ML-r²SCAN+U and HSE06 gives triclinic CoO14S2Sm2Te2 in #2 a high-frequency dielectric constant of 3.1. ML-HSE06 gives trigonal Cl6KScSr in #163 a high-frequency dielectric constant of 2.5. ML-HSE06, on the structure from r²SCAN+rVV10 gives monoclinic In5S7Tl in #11 an ε_∞ (HSE06) of 7.6. ML-HSE06 predicts that LiCrTiO4 in Pnna has a high-frequency dielectric constant of 4.5. ML-r²SCAN gives triclinic B24Ba4H31Na3 in #1 a high-frequency dielectric constant of 3.1. ML-HSE06 predicts that Mg3Mo2Se9 in C2/c has a high-frequency dielectric constant of 7.8. ML-r²SCAN+U and HSE06 gives Y8GeSi7O28 in Cm a high-frequency dielectric constant of 3.0. ML-HSE06 gives tetragonal ordered Hg0.2Cd0.8S in #119 a high-frequency dielectric constant of 5.6. ML-HSE06 gives orthorhombic BF7Na2Zn in #74 a high-frequency dielectric constant of 1.9. ML-HSE06 gives rhombohedral O6V3Zr in #146 a high-frequency dielectric constant of 6.0. ML-r²SCAN predicts that orthorhombic H2O6Rb3Ru in #43 has a high-frequency dielectric constant of 3.1. ML-r²SCAN gives Ca4(CeN2)N2 in Pnma a high-frequency dielectric constant of 6.6. ML-r²SCAN and r²SCAN+rVV10 predicts that Zn3CdTe4 in P-43m has a high-frequency dielectric constant of 7.8. ML-HSE06 predicts that cubic Be2H6Mg in #229 has a high-frequency dielectric constant of 3.2. ML-HSE06, on the structure from r²SCAN+rVV10 predicts that triclinic La2O6Te in #1 has an ε_∞ (HSE06) of 3.7. ML-r²SCAN gives Ra2ZnF6 in I4/mmm a high-frequency dielectric constant of 2.6. ML-r²SCANh gives monoclinic Ca2Cs2O6Te in #12 a high-frequency dielectric constant of 3.0. ML-HSE06 gives rhombohedral BaBrNSr in #146 a high-frequency dielectric constant of 4.4. ML-HSE06 gives monoclinic VCl2·2H2O in #12 a high-frequency dielectric constant of 2.7. ML-HSE06, on the structure from r²SCANh gives monoclinic CaO6Ta2 in #14 an ε_∞ (HSE06) of 4.2. ML-HSE06 predicts that triclinic Ni8O33P6Y6 in #2 has a high-frequency dielectric constant of 3.5. ML-HSE06 gives trigonal FI3Tl4 in #162 a high-frequency dielectric constant of 5.2. ML-HSE06 gives monoclinic CdCs3Rb3Te7Tl6 in #9 a high-frequency dielectric constant of 6.5. ML-HSE06 predicts that monoclinic CrO4Sr in #14 has a high-frequency dielectric constant of 3.3.